Estimates, from a fitted model

Columns: ML-estimated shear modulus [GPa]; ML-estimated Young's modulus [GPa]; ML-estimated room-temperature thermal conductivity [W/mK]
Cr₂C (chromium carbide), 136 334 10.1
Ba₀.₉₂Ni₄Sb₉.₂Sn₂.₈, 42.3 107 12.9
LiAlCu2, 43.6 109 146
Mn₀.₉₈Cd₀.₀₁Ca₀.₀₀₄Sr₀.₀₀₆CO₃, 46.9 114 3.83
Hf₀.₉₄Nb₀.₀₆C₀.₈₂ (hafnium niobium carbide) [Fm3̄m, no. 225], 172 402 29.1
AlMn₂Y₂ intermetallic, 36.3 93 2.77
MnRh3, 117 300 47.8
TbScBi intermetallic, 35.8 91 7.8
Pb₀.₃Sn₀.₇I₂ (lead tin iodide), 8.0 20.2 0.468
La₁.₉₆Pr₀.₀₄O₃ (lanthanum praseodymium oxide), 43.7 119 2.69
KCdP (potassium cadmium phosphide), 21.9 54 3.48
Be0.99Te0.01, 142 298 142
La8Tl3, 20.1 52 6.3
ScMoI (scandium molybdenum iodide) [P6₃/mmc, no. 194], 27.1 71 4.19
Ta₅Co₄ intermetallic, 98 270 8.2
CaH4Se0.75S0.25O6, 16.2 41.9 1.15
Ca₂Ba₃C₂N₆, 24.3 62 2.19
La₅Si₂N₂, 36.7 95 2.80
B₀.₅Br₀.₅N, 8.2 20.7 5.6
Pr₂GaGe₂ (praseodymium gallium germanide), 38.8 99 9.5
TaH₂ (tantalum hydride) [Fm3̄m, no. 225], 68 176 38.7
Ge3Al2Fe3O12, 84 212 4.10
Pd₀.₇Ni₀.₃ intermetallic, 59 163 87
Al₅HSe₈ [P6₃mc, no. 186], 16.4 41.5 2.09
Ti₄Fe₃Ru intermetallic [P4/mmm, no. 123], 105 260 61
GdSi₂C₂, 93 220 20.7
Rh₂CS, 56 147 9.4
Ta₂Se₅ (tantalum selenide), 23.2 59 2.18
CoPrSr₄Si₂O₁₁, 52 130 1.65
Li₄ZrAgF₉ (lithium zirconium silver fluoride), 26.1 66 1.11
Ni₃.₀₄Al₀.₃₉₆Ga₀.₄₈₄Ta₀.₀₈ intermetallic, 79 212 19.1
TiCu₃ intermetallic [I4/mmm, no. 139], 53 143 30.2